Surrogate-model predictions

We ran estimated r2SCAN on migration of the Cl$_{\mathrm{N}}$–V$_{\mathrm{N}}$ pair in zinc-blende boron nitride (singly negative) and found that its migration barrier is 7.6 eV.
When vanadium migration by the interstitial mechanism in ZnTe (space group F-43m) (zinc-blende, charge 0) is calculated with ML-estimated r2SCAN, the migration barrier is 1.01 eV.
When the F-Ni pair (F$_{\mathrm{i}}$–Ni$_{\mathrm{i}}$) in silicon (Si) is calculated with ML-HSE06, the complex binding energy for neutral pair from neutral constituents (positive = bound) is 0.21 eV.
When the B-Se pair (B$_{\mathrm{Si}}$–Se$_{\mathrm{N}}$) in sinoite (disilicon dinitride oxide) is calculated with estimated HSE06, the complex binding energy for (B$_{\mathrm{Si}}$–Se$_{\mathrm{N}}$)$^{×}$ from B$_{\mathrm{Si}}$′ + Se$_{\mathrm{N}}^{•}$ (positive = bound) is 1.84 eV.
When the Cr-O pair (Cr$_{\mathrm{i}}$–O$_{\mathrm{i}}$) in monoclinic hafnium oxide (space group P2$_1$/c, #14) is calculated with ML-estimated HSE06, the complex binding energy for (Cr$_{\mathrm{i}}$–O$_{\mathrm{i}}$)$^{×}$ from Cr$_{\mathrm{i}}^{••}$ + O$_{\mathrm{i}}$′′ (positive = bound) is 1.65 eV.
When the Ag-Ba pair (Ag$_{\mathrm{Ge}}$–Ba$_{\mathrm{Ge}}$) in rutile germanium dioxide is calculated with ML-estimated HSE06, the complex binding energy for (Ag$_{\mathrm{Ge}}$–Ba$_{\mathrm{Ge}}$)′′ from Ag$_{\mathrm{Ge}}$′ + Ba$_{\mathrm{Ge}}$′ (positive = bound) is 1.04 eV.
When Ag on Cd's site next to Mg on Cd's site in zinc-blende CdTe (space group F-43m) is calculated with ML-HSE06 (remark: shallow levels aren't counted), the (0/-) thermodynamic transition level below the conduction band edge is 1.33 eV.
When diffusion of interstitial Zr in rhombohedral lanthanum aluminate (net charge +4) is calculated with estimated r2SCAN, the migration barrier is 2.31 eV.
When the Ca-Ni pair (Ca$_{\mathrm{Zr}}$–Ni$_{\mathrm{Zr}}$) in monoclinic zirconia (space group P2$_1$/c, #14) is calculated with surrogate HSE06, the complex binding energy for neutral pair from neutral constituents (positive = bound) is 0.99 eV.
We ran ML-predicted HSE06 on the As-Li pair (As$_{\mathrm{Ge}}$–Li$_{\mathrm{i}}$) in germanium (Ge) (remark: shallow levels aren't counted) and found that its (2+/0) thermodynamic transition level below the conduction band edge is 0.19 eV.
We ran ML-estimated HSE06 on the Al-Ga pair (Al$_{\mathrm{Si}}$–Ga$_{\mathrm{Si}}$) in zinc-blende SiGe (compositionally ordered alloy) and found that its complex binding energy for neutral pair from neutral constituents (positive = bound) is -0.31 eV.
We ran ML-estimated HSE06 on vanadium migration by the interstitial mechanism in Si3N4 (space group P63/m) (β-phase, charge +3) and found that its migration barrier is 0.77 eV.
We ran ML-estimated HSE06 on Cd on In's site next to interstitial In in CuAu-I ordered InGaAs2 (space group P-4m2) (an ordered alloy) and found that its complex binding energy for neutral pair from neutral constituents (positive = bound) is 1.22 eV.
We ran ML-HSE06 on the Sc-Li pair (Sc$_{\mathrm{Mg}}$–Li$_{\mathrm{i}}$) in magnesium oxide (MgO) and found that its complex binding energy for (Sc$_{\mathrm{Mg}}$–Li$_{\mathrm{i}}$)$^{••}$ from Sc$_{\mathrm{Mg}}^{•}$ + Li$_{\mathrm{i}}^{•}$ (positive = bound) is -0.49 eV.
We ran estimated HSE06 on the Mo-P pair (Mo$_{\mathrm{Zn}}$–P$_{\mathrm{Zn}}$) in zinc-blende ZnS (space group F-43m, #216) and found that its complex binding energy for (Mo$_{\mathrm{Zn}}$–P$_{\mathrm{Zn}}$)$^{•••}$ from Mo$_{\mathrm{Zn}}^{••}$ + P$_{\mathrm{Zn}}^{•}$ (positive = bound) is -0.7 eV.
When Hf on Zr's site next to S on O's site in HfZrO4 (space group Pc) (an ordered alloy) is calculated with ML-predicted HSE06, the complex binding energy for (Hf$_{\mathrm{Zr}}$–S$_{\mathrm{O}}$)$^{••}$ from Hf$_{\mathrm{Zr}}^{×}$ + S$_{\mathrm{O}}^{••}$ (positive = bound) is 0.16 eV.
We ran ML-HSE06 on the Cl-Hf pair (Cl$_{\mathrm{Se}}$–Hf$_{\mathrm{W}}$) in 2H-tungsten diselenide and found that its complex binding energy for E$_F$ at the VBM (positive = bound) is 0.84 eV.
When Ga on C's site next to interstitial O in 4H-SiC (space group P63mc) is calculated with surrogate HSE06 (remark: shallow levels aren't counted), the (0/-) thermodynamic transition level above the valence band edge is 1.84 eV.
We ran estimated HSE06 on S on O's site next to interstitial Cu in beta-Ga2O3 (space group C2/m) (remark: shallow levels aren't counted) and found that its (+/-) thermodynamic transition level above the valence band edge is 4.13 eV.
We ran estimated HSE06 on the Co-Co pair (Co$_{\mathrm{i}}$–Co$_{\mathrm{i}}$) in ceria (CeO$_2$) and found that its complex binding energy for (Co$_{\mathrm{i}}$–Co$_{\mathrm{i}}$)$^{••••}$ from Co$_{\mathrm{i}}^{••}$ + Co$_{\mathrm{i}}^{••}$ (positive = bound) is -0.17 eV.
We ran estimated HSE06 on the Hf-La pair (Hf$_{\mathrm{Al}}$–La$_{\mathrm{Al}}$) in theta-alumina and found that its complex binding energy for neutral pair from neutral constituents (positive = bound) is 0.35 eV.
When diffusion of interstitial Mn in bixbyite yttrium oxide (singly positive) is calculated with ML-estimated r2SCAN, the migration barrier is 0.84 eV.
When diffusion of interstitial Ti in rhombohedral yttrium oxyfluoride (net charge +4) is calculated with surrogate r2SCAN, the migration barrier is 1.96 eV.
When diffusion of interstitial Sr in α-quartz silica (doubly positive) is calculated with ML-r2SCAN, the migration barrier is 0.4 eV.
We ran estimated HSE06 on C on S's site next to In on Mo's site in 2H-MoS2 (space group P63/mmc) (remark: shallow levels aren't counted) and found that its (-/2-) thermodynamic transition level above the valence band edge is 0.58 eV.
When the Li-Ta pair (Li$_{\mathrm{Ga}}$–Ta$_{\mathrm{Ga}}$) in gallium phosphide (GaP) is calculated with estimated HSE06, the complex binding energy for E$_F$ at midgap (positive = bound) is 1.23 eV.
We ran surrogate HSE06 on the Ga-Cl pair (Ga$_{\mathrm{P}}$–Cl$_{\mathrm{i}}$) in indium phosphide (InP) (remark: shallow levels aren't counted) and found that its (+/0) thermodynamic transition level above the valence band edge is 0.59 eV.
We ran ML-r2SCAN on migration of the Hf$_{\mathrm{B}}$–V$_{\mathrm{B}}$ pair in zinc-blende boron arsenide (doubly negative) and found that its migration barrier is 3.72 eV.
When diffusion of interstitial Hf in zinc selenide (ZnSe) (net charge +4) is calculated with surrogate r2SCAN, the migration barrier is 1.76 eV.
We ran ML-predicted HSE06 on Mn on Ga's site next to Y on Ga's site in wurtzite GaN (space group P63mc) (remark: shallow levels aren't counted) and found that its (+/0) thermodynamic transition level above the valence band edge is 0.88 eV.
When the Cu-Se pair (Cu$_{\mathrm{Si}}$–Se$_{\mathrm{O}}$) in zircon-type hafnium silicate is calculated with estimated HSE06 (remark: shallow levels aren't counted), the (0/-) thermodynamic transition level above the valence band edge is 2.42 eV.
We ran ML-predicted r2SCAN on diffusion of interstitial Ge in garnet YAG (doubly positive) and found that its migration barrier is 0.9 eV.